Approximate values: calculated results with some random noise added.

Question: For Os3Pt on amorphous SiO2 (remark: a learned potential made the glass), what is the work of adhesion W_ad for rigid separation in approximate r²SCAN? Answer: 0.77 J/m2.
At the approximate HSE06 level, the energy barrier for three-dimensional migration for Hf_i migration in GaSb (singly positive, unpaired electrons: 3) (remark: If the spin changes on the way, to 1 unpaired electrons, the barrier in r2SCAN could be as low as 1.19 eV) is 1.53 eV.
For Mn_i migration in GaP (doubly positive, unpaired electrons: 5), the approximate r²SCAN energy barrier for three-dimensional migration is 0.3 eV.
For a bixbyite-type Pr2O3 (110)/Mg2Ge (110) stack (remark: 4f levels left out), the approximate r²SCAN+rVV10 with HSE06 band edges conduction-band edge of Pr2O3 above that of Mg2Ge is about 0.80 eV.
Note on aluminum substituted for germanium or silicon at the interface of Ge grown on Si(001) (areal density 1.69 × 10¹⁴ cm⁻²): E(impurity at interface) − E(impurity in bulk Ge) with approximate r²SCAN is about 0.05 eV.
For reference, the approximate HSE06 energy barrier for three-dimensional migration for Ti migration by the interstitial mechanism in GaAs (F-43m, zinc-blende, charge +2, unpaired electrons: 2) is 1.19 eV.
With exchange and correlation described by approximate PBE0, the (+2/+1) level relative to the valence band maximum for a pair made of an oxygen vacancy and boron replacing silicon in hafnon (HfSiO4) is 0.26 eV.
Within the approximate PBE0 approximation, the (-2/-3) level relative to the valence band maximum for Ca on Hf's site next to Si on Hf's site in monoclinic HfO2 (P21/c) (remark: some electrons of Ca_Hf–Si_Hf(-3) may be the host's own) takes the value 5.5 eV.
Approximate r²SCAN E(impurity at interface) − E(impurity in bulk Ge) for selenium occupying the germanium site at the interface of GaAs grown on (110)-oriented germanium (areal density 1.46 × 10¹⁴ cm⁻²): about -0.23 eV.
Going by approximate r²SCAN+rVV10 with HSE06 band edges, the valence-band edge of TiNBr above that of GaS for a vertical GaS/TiNBr heterostructure of monolayers (remark: this method failed a lab check: barrier for holes) should be about 0.5 eV.
Note that the approximate r²SCAN E(impurity at interface) − E(impurity in bulk Ge) for beryllium substituted for germanium or silicon at the interface of Ge grown on Si(110) (areal density 0.8 × 10¹⁴ cm⁻²) is about 0.21 eV.
The approximate r²SCAN prediction for the E(impurity at interface) − E(impurity in bulk Si) of interstitial copper at the interface of Si0.75Ge0.25 grown on (001)-oriented silicon (areal density 1.69 × 10¹⁴ cm⁻²) (remark: the alloy is an ordered stand-in) is about -0.01 eV.
The value we adopt for the approximate HSE06 + SOC energy of segregation from the bulk of the B-doped a-Ti0.50Si0.50/Si contact (sample 6, dopant on Si site 3 in plane 5, with 4 Si neighbors) is -0.6 eV.
Approximate HSE06 (+2/+1) level relative to the valence band maximum for O on C's site next to P on Si's site in 4H-SiC (P63mc): 1.24 eV.
For Na as an interstitial at the interface of Ge on Si(111) (1.95×10¹⁴ per cm²), the energy change on moving from the main interface site to an interstitial site in the interface at the approximate r²SCAN level of theory is about 0.0 eV.
